ML-DFT-r2SCAN gives glassy Al-Si-Mg-O (cation ratio Al:Si:Mg = 49:26:25) (remark: a learned potential made the glass) a predicted gap with tail states of 4.13 eV.
ML-r2SCAN with hybrid band edges predicts that an amorphous Ti₀.₈Ga₀.₂O₁.₉/single-layer WSe₂ gate stack (remark: a learned potential made the glass; this method failed a lab check) has an electron barrier of -0.20 eV.
ML-r2SCAN+rVV10 gives LaHgCl₄ in I4₁/a an electron effective mass of 2.44 m_e.
ML-DFT-PBEsol predicts that the (113) surface of ZrRh5Al in P4/mmm has a work function of 4.67 eV.
ML-r2SCAN, quasi-harmonic to first order gives Gd₃CO₆ in R3̄ a mean linear thermal expansion at 300 K by r2SCAN of 7.0 10⁻⁶/K.
ML-r2SCAN+rVV10 predicts that apatite Ca₅P₃O₁₂F(112̄0) with a rhombohedral Ca₂Pt₃O₈(0001) overlayer (remark: this method failed a lab check) has a work of separation of 1.09 J/m².
ML-DFT-r2SCAN gives CdTe(110) contacted by NiGe an interface energy of 1.13 J/m².
ML-DFT-HSE06 predicts that glassy Si-Al-Ti-O (cation ratio Si:Al:Ti = 75:18:7) (remark: a learned potential made the glass) has a predicted gap with tail states of 4.79 eV.
ML-r2SCAN+rVV10 gives the (101) (N₂O)(SO₂F₂)₃ surface in P1 a surface energy of 0.11 J/m2.
ML-DFT-HSE06 gives BaAl4O7 in R3 a predicted band gap of 5.68 eV.
ML-DFT-r2SCAN predicts that Sr₂Pt₄SnMn₃ in P4̄m2 has a formation energy of -0.77 eV/atom.
ML-r2SCAN+rVV10 gives tetragonal KN₃(001) with an orthorhombic ScGe₂(010) overlayer (remark: this method failed a lab check) a work of separation of 0.94 J/m².